Please note that all values here are machine-learned estimates of the indicated method's results, not actual calculations or measurements. Some random noise has been added.

Our ML-predicted r2SCAN meta-GGA estimate of the relaxed work of separation for the Ta (110)/Al2O3 (11-20) (corundum structure) stack with N at 1 monolayer coverage between the layers (remark: not checked against measurements) is about 1.51 J/m2.
Question: For the AgMg (110)/IrO2 (100) (rutile type) stack with 4.7e14 H atoms per square centimetre between the layers (remark: not checked against measurements), what is the relaxed work of separation (impurity left on the energetically preferred surface) in ML-predicted r2SCAN meta-GGA? Answer: 2.8 J/m2.
If you need the dopant segregation energy (best interface site relative to the semiconductor interior, negative if the interface is preferred) for C on the Si sublattice at the buried interface of Ni4B3-covered Si (100) (remark: an idealized interface), ML-predicted r2SCAN meta-GGA gives -0.39 eV.
For a Cr–Ga defect pair (Cr_Ge–Ga_Ge) in α-quartz GeO2, we find the ML-predicted HSE06 hybrid DFT binding energy (neutral pair from neutral constituents, energy cost of separating the pair) to be 1.97 eV.
With ML-predicted HSE06 hybrid DFT, the association energy for neutral pair from neutral constituents (positive if bound) for Cd on Ce's site next to interstitial Al in ceria (CeO2) (Fm-3m) is about 4.3 eV.
For a system consisting of Au (001) bonded to W2B (101) (CuAl2 type) with 1.1e15 Zr atoms per square centimetre in between (remark: this method has passed no lab check, and failed one on pairs that react), the ML-predicted r2SCAN+rVV10 relaxed separation work (lower of the values for leaving the impurity on the film or on the substrate) is 4.2 J/m2.
For a system consisting of an overlayer of Pt (111) on Pt-terminated PtCoO2 (0001) (delafossite type) with F at a dose of 4.2e14 cm^-2 at the buried interface (remark: not checked against measurements), the ML-predicted r2SCAN meta-GGA impurity-modified work of separation is about 2.06 J/m2.
When the complex formed when an extra B atom between lattice sites joins a vacant site bordered by one Al in substitutional positions in silicon-I is treated with ML-predicted HSE06 hybrid DFT, the trapping energy (energy released when the neutral cluster binds one more neutral interstitial) is 6.11 eV.
For an interface holding B at an areal density of 10.2 nm^-2 between Cu (111) and YTaO4 (010) (M′-fergusonite type) (remark: this method failed a lab check: a work of adhesion's change between two substrates), the ML-predicted r2SCAN+rVV10 separation energy per unit area (after relaxation, impurity kept on the side that minimizes the energy) is 1.1 J/m2.
Estimated E_bind for neutral defects (energy cost of separating the pair) for the complex formed by a H-on-Ge substitution and an Al-on-Ge substitution (H_Ge–Al_Ge) in zinc-blende Si₀.₅Ge₀.₅ (an ordered alloy) (ML-predicted HSE06 hybrid DFT): 0.7 eV.
Note on interstitial H added to a vacancy whose nearest neighbours include three Se in diamond-cubic Ge (Fd-3m): interstitial detachment energy (cost of moving the added interstitial far from the cluster, all species neutral) with ML-predicted HSE06 hybrid DFT is about 2.0 eV.
At the ML-predicted HSE06 hybrid DFT level, the association energy (positive means attraction) for neutral pair from neutral constituents for the (Sᵢ–Na_Ge) defect complex in germanium is about 2.66 eV.
Based on ML-predicted r2SCAN meta-GGA, the relaxed work of adhesion for Ta (110) bonded to Ni2Si (100) (Co2Si type) with 12.9 atoms of B per square nanometre in between (remark: not checked against measurements) is estimated at 3.8 J/m2.
